Pt5Pd5Ni6 [Cmmm] was studied in ML-DFT (r2SCAN), where its shear modulus μ equals 81 GPa.

Na2NiC4 [P21/c] was studied in ML-hybrid DFT (HSE06), where its formation enthalpy equals 0.23 eV per atom.

A neutral S vacancy in Sn2MgGaS4 [Pmn21] (S-rich) was studied in ML-hybrid DFT (HSE06), where its ΔEf equals 2.16 eV.

Within ML-r²SCAN+rVV10 with HSE06 band edges, Ag (110)/ML arsenene (remark: this method failed a lab check) is found to have a φBn of 0.50 eV.

a crystalline Mo3HfN4/a-Al2O3 gate stack, with 2 interfacial O atoms per nm² was studied in ML-DFT (r2SCAN) (remark: a learned potential made the glass), where its unrelaxed work of separation equals 2.94 J/m2.

Pb2HfO3Cl2 [P4/mbm] was studied in ML-hybrid DFT (HSE06), where its ion-clamped dielectric constant equals 4.63.

Within ML-r²SCAN+rVV10, CoAl(110) on SiO2(100) (rutile structure) (remark: this method failed a lab check) is found to have an interfacial cleavage energy of 0.29 J/m2.

Within ML-DFT (r2SCAN), an YGa/AlGaN2 (0001) Schottky junction is found to have an interfacial energy of 0.62 J/m2.

Within ML-HSE06 with spin–orbit coupling, the Ga0.25In0.75As/Ga0.0625Al0.9375Sb interface grown on In0.25Ga0.75Sb(001) (remark: this method failed a lab check) is found to have a conduction-band edge of Al0.9375Ga0.0625Sb above that of In0.75Ga0.25As of 1.45 eV.

Within ML-r²SCAN+rVV10, NbS2/ML h-BN is found to have an unrelaxed work of separation W_sep of 0.29 J/m2.

Within ML-DFT (r2SCAN), In3Cu4Sc2 [P-3m1] is found to have a bulk modulus K of 98 GPa.

amorphous Ge24As20Sb6Te50 was studied in ML-r²SCAN with HSE06's shift (remark: a learned potential made the glass; this method failed a lab check), where its estimated optical band gap (Tauc) equals 0.60 eV.